Estimates, from a fitted model

Columns: ML-estimated elastic constant C12 [GPa]; ML-estimated bulk modulus [GPa]; ML-estimated enthalpy of formation from the elements [eV/atom]; ML-estimated elastic modulus E [gigapascals]; ML-estimated melting temperature [kelvin]
Ti2NbGe = 118 140 -0.51 170 1990
TeCl$_6$ = 4.83 7.6 -0.57 12 284
Fe$_{0.5}$Ta$_{0.5}$P$_{0.83}$ = 116 190 -0.73 290 1776
PbMg$_{0.75}$Nb$_{0.25}$O$_3$ = 83 120 -2.00 150 1437
PdCl$_3$ (palladium(III) chloride) = 14.6 20 -0.55 24 478
Na$_2$AlPRh$_2$O$_8$ = 77 110 -2.12 140 1430
NaZn = 16.6 21 -0.01 22 537
YSi$_{12}$ = 52 90 -0.09 130 1228